Surrogate-model predictions

tetragonal MnGa(001) grown on orthorhombic ScGe(001)
functional: ML-estimated r2SCAN+rVV10
W_sep: 2.68 J/m²

rhombohedral B13C2(01-12) grown on hexagonal V2AlC(0001)
functional: ML-estimated r2SCAN+rVV10
W_sep: 6.62 J/m²

WC-type ZrTe(10-10) grown on monoclinic Li3TaO4(001)
functional: ML-estimated r2SCAN+rVV10
remark: this method failed a lab check: work of separation
W_sep: 0.33 J/m²

HfO2(110) (polar orthorhombic hafnia structure)/Ba(110) interface
functional: ML-estimated r2SCAN+rVV10
remark: this method failed a lab check: a work of adhesion's change between two substrates
W_sep: 1.15 J/m²

cubic YIr2(110) grown on half-Heusler ZrCoBi(110)
functional: ML-estimated r2SCAN+rVV10
remark: this method failed a lab check: work of separation
W_sep: 3.28 J/m²

TiSi2(111) (Fddd) grown on tetragonal PdHg(101)
functional: ML-estimated r2SCAN+rVV10
W_sep: 2.09 J/m²

hexagonal Sc5Si3(10-10) grown on MAX-phase Zr2InN(0001)
functional: ML-estimated r2SCAN+rVV10
W_sep: 3.49 J/m²

cubic La(100) grown on hexagonal LiPd(0001)
functional: ML-estimated r2SCAN+rVV10
W_sep: 3.22 J/m²

monoclinic Ni3Sn4(001) grown on hexagonal Ti(10-10)
functional: ML-estimated r2SCAN+rVV10
W_sep: 3.59 J/m²

YAlO3(010) (orthorhombic perovskite type)/Ga(010) interface
functional: ML-estimated r2SCAN+rVV10
remark: this method failed a lab check: a work of adhesion's change between two substrates
W_sep: 1.84 J/m²

emplectite BiCuS2(001) grown on trigonal AgScSe2(10-12)
functional: ML-estimated r2SCAN+rVV10
W_sep: 0.52 J/m²

β′-TaRu(101) grown on hexagonal Ti(0001)
functional: ML-estimated r2SCAN+rVV10
W_sep: 4.68 J/m²

P-6m2 MoC(10-10) on I-42d AgInSe2(110)
functional: ML-estimated r2SCAN+rVV10
remark: this method failed a lab check: work of separation
W_sep: 1.25 J/m²

cubic SrTiO3(100) grown on rhombohedral LaCuO2(01-12)
functional: ML-estimated r2SCAN+rVV10
W_sep: 1.62 J/m²

L10 MnPt(110) grown on orthorhombic Ir3Si4(100)
functional: ML-estimated r2SCAN+rVV10
W_sep: 3.46 J/m²

orthorhombic W2C(010) grown on hexagonal SrPd5(10-10)
functional: ML-estimated r2SCAN+rVV10
W_sep: 4.23 J/m²

P63/mmc Ta3AlC2(0001) on P42/mnm RuO2(101)
functional: ML-estimated r2SCAN+rVV10
W_sep: 5.08 J/m²

LaPO4(010) (monazite type)/In(101) interface
functional: ML-estimated r2SCAN+rVV10
remark: this method failed a lab check: a work of adhesion's change between two substrates
W_sep: 0.39 J/m²

BiOCl(001) (matlockite type)/La(001) interface
functional: ML-estimated r2SCAN+rVV10
remark: this method failed a lab check: a work of adhesion's change between two substrates
W_sep: 1 J/m²

1T-PtTe2(0001) grown on tetragonal FePt(001)
functional: ML-estimated r2SCAN+rVV10
W_sep: 2.25 J/m²

tetragonal MnIr(110) grown on tetragonal CuBSe2(103)
functional: ML-estimated r2SCAN+rVV10
remark: this method failed a lab check: work of separation
W_sep: 2.11 J/m²

A15 Cr3Si(100) grown on cubic RbCl(110)
functional: ML-estimated r2SCAN+rVV10
remark: this method failed a lab check: work of separation
W_sep: 0.82 J/m²

tetragonal TiAl3(001) grown on orthorhombic BaZnOS(010)
functional: ML-estimated r2SCAN+rVV10
remark: this method failed a lab check: work of separation
W_sep: 1.08 J/m²

P63mc GaN(0001)A on F-43m SiC(111)B
functional: ML-estimated r2SCAN+rVV10
W_sep: 7.1 J/m²

cubic CoSi(110) grown on B2 ErMg(110)
functional: ML-estimated r2SCAN+rVV10
W_sep: 3.13 J/m²

fcc Cu(111) grown on hexagonal Na3Sb(10-10)
functional: ML-estimated r2SCAN+rVV10
remark: this method failed a lab check: work of separation
W_sep: 0.97 J/m²

tetragonal Fe2B(001) grown on hexagonal Ho(10-10)
functional: ML-estimated r2SCAN+rVV10
W_sep: 3.96 J/m²

MgWO4(−111) (wolframite type)/Ti(0001) interface
functional: ML-estimated r2SCAN+rVV10
remark: this method failed a lab check: a work of adhesion's change between two substrates
W_sep: 3.53 J/m²

Pm-3m VRh3(111) on P21 Te2O5(100)
functional: ML-estimated r2SCAN+rVV10
remark: this method failed a lab check: work of separation
W_sep: 2.94 J/m²

α-Pa(110) grown on 4H SiC(0001)A
functional: ML-estimated r2SCAN+rVV10
remark: this method failed a lab check: work of separation
W_sep: 5.43 J/m²

BaSO4(100) (baryte type)/Y(0001) interface
functional: ML-estimated r2SCAN+rVV10
remark: this method failed a lab check: a work of adhesion's change between two substrates
W_sep: 1.17 J/m²

tetragonal Zr3Ge(100) grown on tetragonal InBi(001)
functional: ML-estimated r2SCAN+rVV10
W_sep: 2.12 J/m²